These calculated values have been blurred a little, so none is exact

The first-neighbour pair formed by Ge at a site normally held by Si and Au on the Si sublattice in silicon was studied in approximate HSE06, where its +1/0 level relative to the VBM equals -0.07 eV. Be on the Al sublattice in the first coordination shell of a single C atom replacing As in zinc-blende AlAs (space group F-43m) was studied in approximate HSE06, where its binding energy (positive if they attract) (Be_Al(-1) + C_As(-1) + h⁺ → Be_Al–C_As(-1)) equals -0.87 eV. Within approximate HSE06, a nearest-neighbor pair of an Al vacancy and Ge at an Al site in α-Al2O3 (remark: Ge_Al–v_Al can rearrange into a lower defect) is found to have a transition level for +1/0 relative to the VBM of 1.34 eV. One H atom in an interstitial position next to F at a site normally held by O in quartz (SiO2) (space group P3221) was studied in approximate HSE06, where its energy lowering upon pairing, F_O(+1) + H_i(-1) → F_O–H_i(0) equals 3.41 eV. A V_Si vacancy in 4H-SiC (space group P63mc) was studied in approximate HSE06 (remark: v_Si can rearrange into a lower defect), where its transition level above valence band (-2/-3) equals 2.6 eV. The W_In substitutional defect in the first coordination shell of F at a site normally held by O in InGaZnO4 (space group P2/m) (an ordered alloy) was studied in approximate HSE06 (remark: F_O–W_In(+4) may not be converged), where its position of the +4/+3 level above the VBM equals 1.89 eV. Within approximate HSE06, C in place of one Ga atom beside a C atom occupying a Ga site in wurtzite GaN is found to have a binding energy (positive if they attract) (C_Ga(+1) + C_Ga(+1) + 3 e⁻ → C_Ga–C_Ga(-1)) of 2.37 eV. The +2 state of diffusing Ti interstitials in La2O3 (hexagonal, unpaired electrons: 2) was studied in approximate r2SCAN (remark: The lowest form's or the saddle's largest moves, in the smaller cell and then in HSE06, add up to over 0.8 Å, so HSE06's value is less sure), where its migration barrier (within the (0 0 1) plane) equals 1.59 eV. Within approximate r2SCAN, interstitial Pd atoms, q = 0 in Hf0.5Zr0.5O2 in hafnia's polar orthorhombic form, with Hf and Zr in alternate (001) planes is found to have a migration barrier (along [1 0 0]) of 1.56 eV. A nearest-neighbor pair of the O vacancy and Hf replacing an Y atom in cubic Y2O3 was studied in approximate HSE06, where its Fermi-level-dependent binding energy at the host's own trapped hole's level equals -0.45 eV. The N_O-Zr_Sc complex in bixbyite Sc2O3 was studied in approximate HSE06, where its ε(+3/+2) above the valence band maximum equals 1.35 eV. Vacancy-assisted Nb on Zr sites (with V_Zr) in charge state -3 in ZrO2 (monoclinic) was studied in approximate r2SCAN, where its hopping barrier for long-range diffusion (along [0 0 1]) equals 2.91 eV. Ca on Hf's site next to Lu on Hf's site in monoclinic HfO2 (space group P21/c) was studied in approximate HSE06, where its binding energy (positive if they attract) (Ca_Hf(-2) + Lu_Hf(-1) → Ca_Hf–Lu_Hf(-3)) equals -0.36 eV. Within approximate HSE06, N occupying one O site with the V_O defect as its nearest neighbour in MgO (space group Fm-3m) is found to have a binding energy (positive if they attract) (N_O(-1) + v_O(+1) → N_O–v_O(0)) of 0.82 eV. N in place of one O atom next to Ti replacing a Ga atom in beta-Ga2O3 was studied in approximate HSE06, where its charge-neutral pair binding energy equals 2.09 eV. Co on Ni moving with a neighbouring V_Ni in orthorhombic NiSi was studied in approximate r2SCAN, where its migration energy (along [0 1 0]) equals 2.73 eV. Interstitial H in bulk 2H-WS2 was studied in approximate HSE06, where its energy of the +1/0 transition above the valence band top equals 1.09 eV. Within approximate HSE06, a single Hf atom replacing Ge and a single Ge vacancy side by side in alpha-quartz GeO2 (space group P3121) is found to have a thermodynamic charge transition level (0/-1) from the valence band of 3.3 eV. Mn migration by the vacancy mechanism in Ru (space group P63/mmc) (hcp, on Ru's site, paired with a vacancy of Ru) was studied in approximate r2SCAN, where its migration enthalpy (in all three dimensions) equals 2.2 eV. Within approximate HSE06, substitutional N on the O sublattice in anatase TiO2 (remark: the host may rearrange around N_O(+7); N_O(+7) may not be converged) is found to have a +7/+5 thermodynamic level (from VBM) of 1.46 eV. Within approximate HSE06, an empty Ga lattice site immediately neighbouring substitutional N on the As site in zinc-blende GaAs (space group F-43m) (remark: v_Ga can rearrange into a lower defect) is found to have a pair binding energy at total charge -1 of 0.31 eV. Within approximate r2SCAN, Ag_Co–V_Co pair in CoSi2 (fluorite-type) is found to have a migration enthalpy (in all three dimensions) of 2.59 eV. The 1NN complex of a vacant Zn site with P substituting for Te in zinc-blende ZnTe was studied in approximate HSE06 (remark: P_Te–v_Zn can rearrange into a lower defect), where its binding energy with pair and constituents neutral equals 0.24 eV. Within approximate HSE06, a vacant O site and the V_Ti defect on neighbouring sites in tetragonal SrTiO3 (remark: sensitive to the host's soft mode; the perfect host can distort, which the reference lacks; the host may rearrange around v_O–v_Ti(+1)) is found to have a thermodynamic +1/-2 level above the valence band of 1.39 eV. Within approximate HSE06, a complex of the Si vacancy and one Sn atom in place of a host Ge atom at nearest-neighbour separation in SiGe, ordered as zinc blende (the real alloy is random) is found to have a 0/-1 level relative to the VBM of 0.78 eV. The S_N-V_N complex in wurtzite AlN (space group P63mc) was studied in approximate HSE06, where its neutral complex dissociation energy equals 1.72 eV. An aluminum atom occupying a carbon site next to arsenic replacing a carbon atom in cubic diamond (C) was studied in approximate HSE06 (remark: at or just beyond a band edge in HSE06), where its ε(0/-2) − E_V equals 4.78 eV. Within approximate HSE06, O at a P site paired with Zn replacing a Ga atom in zinc-blende GaP is found to have a binding energy for all-neutral constituents of 2.19 eV. Within approximate HSE06, Si substituting for In and a vacancy left by a missing In atom on neighbouring sites in In0.5Ga0.5As, with In and Ga in alternate (001) planes (the real alloy is mostly random) (remark: v_In can rearrange into a lower defect) is found to have a binding energy (positive if they attract) (Si_In(+1) + v_In(-2) → Si_In–v_In(-1)) of 0.57 eV. A missing sulfur atom in 2H-MoS2 (space group P63/mmc) was studied in approximate HSE06, where its -1/-2 level below the conduction band minimum equals -0.27 eV. Within approximate HSE06, the nearest-neighbour pair of a single O vacancy and a vacancy on the O sublattice in zircon (ZrSiO4) is found to have a ε(-2/-3) referenced to the valence band edge of 5.55 eV.